{"formula": "Pb(001) in contact with SiO2(100) (rutile structure)", "xc": "ML-r2SCAN+rVV10 with HSE06 band edges", "barrier height Φ_Bn [eV]": 1.72}
{"formula": "Au(111) in contact with La-ended La2SiO5(010) (X1 oxyorthosilicate structure)", "xc": "ML-r2SCAN+rVV10 with HSE06 band edges", "barrier height Φ_Bn [eV]": 3.36}
{"formula": "Pt(111) on Si2N2O(110) (sinoite structure)", "xc": "ML-r2SCAN+rVV10 with HSE06 band edges", "barrier height Φ_Bn [eV]": 4.70}
{"formula": "Cr(110) on YF3(001) (β-YF3 structure)", "xc": "ML-r2SCAN+rVV10 with HSE06 band edges", "barrier height Φ_Bn [eV]": 3.56}
{"formula": "Au(111) in contact with YTaO4(010) (M′-fergusonite structure)", "xc": "ML-r2SCAN+rVV10 with HSE06 band edges", "barrier height Φ_Bn [eV]": 1.93}
{"formula": "Pt(001) in contact with LaGaO3(120) (orthorhombic perovskite structure)", "xc": "ML-r2SCAN+rVV10 with HSE06 band edges", "barrier height Φ_Bn [eV]": 3.07}
{"formula": "Pb(001) in contact with Hf-ended SrHfO3(010) (orthorhombic perovskite structure)", "xc": "ML-r2SCAN+rVV10 with HSE06 band edges", "barrier height Φ_Bn [eV]": 2.48}
{"formula": "Al3Sc(111) in contact with Zr-ended SrZrO3(101) (orthorhombic perovskite structure)", "xc": "ML-r2SCAN+rVV10 with HSE06 band edges", "barrier height Φ_Bn [eV]": 1.44}